Values estimated by a neural network for known or invented materials.

Ga3Pt4Sn2Ca [P-4m2, No. 115] / ML-r2SCAN / interband ε2 (2 eV) 15.9
SiScAgIn [F-43m, No. 216] / ML-r2SCAN / interband ε2 (2 eV) 20.9